Values estimated by a neural network for known or invented materials:

| Compound | Symmetry | Theory | Predicted energy band gap [eV] |
|---|---|---|---|
| germanium disulfide | #43 | ML-HSE06 | 3.6 |